crystal	symmetry	method	estimated band-gap energy [eV]
CaPbCu<sub>2</sub>SnTe<sub>4</sub>	No. 22	ML-r²SCAN+rVV10	0.4